Estimated by a model fitted to DFT

Ti (0001) on an YGe₃ (001) substrate by ML-predicted r2SCAN+rVV10 => ideal work of separation (W_sep) 3.45 J/m2
FeCo (110) on a MgV₂O₆ (101̄) substrate by ML-predicted r2SCAN+rVV10 (remark: this method failed a lab check: work of separation) => ideal work of separation (W_sep) 1.69 J/m2
Ca₂Si (001) on a BeSe (100) substrate by ML-predicted r2SCAN+rVV10 => ideal work of separation (W_sep) 1.39 J/m2
Pt₂Si (100) on a SrRuO₃ (010) substrate by ML-predicted r2SCAN+rVV10 => ideal work of separation (W_sep) 1.96 J/m2